# Properties predicted by machine learning for known or invented materials

formula, theory, remark, energy of formation [eV/atom]
"a-Ge-Te-As-S (30 at.% Te, 15 at.% As and 6 at.% S, balance Ge)", ML-r²SCAN+D3, a learned potential made the glass, 0.1
"amorphous silicon yttrium strontium oxide (Y/(Si+Y+Sr) = 0.44, Sr/(Si+Y+Sr) = 0.08)", ML-r2SCAN, a learned potential made the glass, -3.4
"a-S-Sb-Ge (9 at.% Sb and 7 at.% Ge, balance S)", ML-r²SCAN+D3, a learned potential made the glass, 0.0
"a-SiLaTaON (18.9 at.% Si, 10.2 at.% La, 8.7 at.% Ta, 37.4 at.% O and 24.9 at.% N)", ML-r2SCAN, a learned potential made the glass, -2.4